Surrogate-model predictions

estimated r2SCAN+rVV10 run on V3Sn(100) (Pm-3n)/SrO(100) (Fm-3m) (remark: this method failed a lab check: work of separation) finished: interfacial work of separation = 1.58 J/m^2
estimated r2SCAN+rVV10 run on Cu(111) on Al2SiO5(101) (andalusite structure) (remark: this method failed a lab check: a work of adhesion's change between two substrates) finished: interfacial work of separation = 0.88 J/m^2
estimated r2SCAN+rVV10 run on TiRe(110) (Pm-3m)/Cu(100) (Fm-3m) finished: interfacial work of separation = 4.47 J/m^2
estimated r2SCAN+rVV10 run on KPrS2(0001) (R-3m)/Sb2Te3(0001) (R-3m) finished: interfacial work of separation = 0.31 J/m^2
estimated r2SCAN+rVV10 run on NbC(100) (Fm-3m)/PbI2(0001) (P6_3mc) (remark: this method failed a lab check: work of separation) finished: interfacial work of separation = 0.42 J/m^2
estimated r2SCAN+rVV10 run on Pnma GeS(001) on Fm-3m PbTe(110) finished: interfacial work of separation = 0.35 J/m^2
estimated r2SCAN+rVV10 run on P-6m2 ZrTe(10-11) on P21/m HfSe3(10-1) (remark: this method failed a lab check: work of separation) finished: interfacial work of separation = 2.31 J/m^2
estimated r2SCAN+rVV10 run on LiH(100) (Fm-3m)/YScO3(100) (Pnma) finished: interfacial work of separation = 0.93 J/m^2
estimated r2SCAN+rVV10 run on Ti4O5(001) (I4/m)/AgAlTe2(101) (I-42d) (remark: this method failed a lab check: work of separation) finished: interfacial work of separation = 0.87 J/m^2
estimated r2SCAN+rVV10 run on P42/mnm NiF2(110) on F-43m ZnS(110) finished: interfacial work of separation = 0.37 J/m^2
estimated r2SCAN+rVV10 run on P63/mmc Ta4AlC3(0001) on I-4 ZnAl2Se4(001) (remark: this method failed a lab check: work of separation) finished: interfacial work of separation = 2.08 J/m^2
estimated r2SCAN+rVV10 run on HoHg(110) (Pm-3m)/Ga(111) (Cmce) finished: interfacial work of separation = 2.08 J/m^2
estimated r2SCAN+rVV10 run on HfB12(100) (Fm-3m)/HfSi2(010) (Cmcm) finished: interfacial work of separation = 4.42 J/m^2
estimated r2SCAN+rVV10 run on P-421m BaS3(001) on P-421m AgYTe2(001) finished: interfacial work of separation = 0.93 J/m^2
estimated r2SCAN+rVV10 run on P3121 GeO2(10-10) on Fd-3m Ge(110) finished: interfacial work of separation = 2.22 J/m^2
estimated r2SCAN+rVV10 run on Sr(111) on ReO3(110) (rhenium trioxide structure) (remark: this method has passed no lab check, and failed one on pairs that react) finished: interfacial work of separation = 2.59 J/m^2